Machine-learning estimates, not calculations

compound, theory, remark, separation work [J/m^2]
Fm-3m LaSe(100) on I4/m Ba2CaWO6(110), ML-predicted r2SCAN+rVV10, this method failed a lab check: work of separation, 1.73
bcc V (100) covered by cubic LaMg2 (110), ML-predicted r2SCAN+rVV10, -, 2.54
Fddd Sc2S3(001) on Fm-3m CeO2(110), ML-predicted r2SCAN+rVV10, -, 1.08
tetragonal Nb3B2 (100) covered by cubic Fe (110), ML-predicted r2SCAN+rVV10, -, 5.06